## Cr-Mn-Ni compound CrMnNi$_6$ (P$\bar{3}$m1), neutral Mn vacancy, Mn-rich conditions
ML-r2SCAN results
formation energy: 2.46 eV

## BL InTe
ML-r2SCAN+rVV10 results
remark: this method failed a lab check
work of separation: 0.229 J/m²